## Au2Ba2Ge2PtSn (space group P-6m2)
ML-r2SCAN meta-GGA results
bulk/shear modulus ratio: 2.91

## CoAlSi (space group Pnma)
ML-r2SCAN meta-GGA results
bulk/shear modulus ratio: 1.98

## Au4Ba4Bi2Pt5 (space group Immm)
ML-r2SCAN meta-GGA results
bulk/shear modulus ratio: 3.73

## NiSnTe (space group Pmn21)
ML-r2SCAN+rVV10 results
bulk/shear modulus ratio: 1.96

## AgCaInMg (space group F-43m)
ML-r2SCAN meta-GGA results
bulk/shear modulus ratio: 2.89

## Ir3MgSc2 (space group Cmmm)
ML-r2SCAN meta-GGA results
bulk/shear modulus ratio: 2.02

## Hf5LaTi5 (space group C2/m)
ML-r2SCAN meta-GGA results
bulk/shear modulus ratio: 2.19

## OS2Sr3 (space group Immm)
ML-r2SCAN+rVV10 results
bulk/shear modulus ratio: 1.61

## Co2Ir3Zn (space group P4/mmm)
ML-r2SCAN meta-GGA results
bulk/shear modulus ratio: 2.19

## MnNb3O8 (space group Cm)
ML-r2SCAN+U results
bulk/shear modulus ratio: 3.09

## Al6Au3Pd4Zn3 (space group P-62m)
ML-r2SCAN meta-GGA results
bulk/shear modulus ratio: 3.05

## B4S3Se3 (space group C2/m)
ML-r2SCAN meta-GGA results
bulk/shear modulus ratio: 1.39

## Cl2CuGe24H26I4O16 (space group P-1)
ML-r2SCAN+rVV10 results
bulk/shear modulus ratio: 1.87

## C2MoPd2Ti3 (space group P3m1)
ML-r2SCAN meta-GGA results
bulk/shear modulus ratio: 2.79

## FeMo3Rh4Ti12Zn15 (space group Pmmm)
ML-r2SCAN meta-GGA results
bulk/shear modulus ratio: 2.20

## Cu2OF2 (space group Fddd)
ML-r2SCAN meta-GGA results
bulk/shear modulus ratio: 3.23

## GaIrMn (space group P-62m)
ML-r2SCAN meta-GGA results
bulk/shear modulus ratio: 2.46

## HgZn7Te8 (space group F-43m)
ML-r2SCAN+rVV10 results
bulk/shear modulus ratio: 2.24

## IrRhSc (space group P63/mmc)
ML-r2SCAN meta-GGA results
bulk/shear modulus ratio: 2.74

## BSe4Zr2 (space group C2/m)
ML-r2SCAN+rVV10 results
bulk/shear modulus ratio: 1.54

## AlCd2LiSe4 (space group I-42m)
ML-r2SCAN+rVV10 results
bulk/shear modulus ratio: 2.89

## Ga3Pt4Si (space group Pm)
ML-r2SCAN meta-GGA results
bulk/shear modulus ratio: 2.84

## Co4La (space group I4/mmm)
ML-r2SCAN meta-GGA results
bulk/shear modulus ratio: 2.79

## Ba2AuAl3 (space group Fmmm)
ML-r2SCAN meta-GGA results
bulk/shear modulus ratio: 2.35